Machine-learning estimates for known or invented materials (not simulated directly).

crystal; space group; theory; unscreened plasma frequency [eV]
TlMoHf2; Fm-3m, #225; ML-r2SCAN meta-GGA; 4.41